Surrogate-model predictions

monoclinic ZrS3(001) covered by orthorhombic CsO(010) by surrogate r2SCAN+rVV10 → W_sep 0.43 J m⁻²